Estimated by a model fitted to DFT

ML-predicted r2SCAN+rVV10 gives the MnPt (001)/Pt₂Si₃ (101̄0) interface a work of separation of 3.24 J/m².